Surrogate-model predictions

* CuAu-type InGaAs2, 1NN complex of a single Li atom replacing Ga with the Zn-on-Ga substitution, an ordered alloy: ML-predicted HSE06 energy released by the reaction Li_Ga(-2) + Zn_Ga(-1) → Li_Ga–Zn_Ga(-3) -0.61 eV
* bixbyite In2O3 (Ia-3), interstitial F beside In in place of one O atom: ML-HSE06 binding energy (positive if they attract) (In_O(+1) + F_i(-1) → In_O–F_i(0)) 1.3 eV
* zincite (ZnO), 1NN complex of Nb substituting for Zn with one Co atom in an interstitial position: ML-estimated HSE06 complex binding energy, Nb_Zn(+3) + Co_i(+2) → Nb_Zn–Co_i(+5) -2.23 eV
* α-quartz SiO2, Sc at a Si site beside Ga on the O site: estimated HSE06 energy released by the reaction Ga_O(+3) + Sc_Si(+1) → Ga_O–Sc_Si(+4) 4.86 eV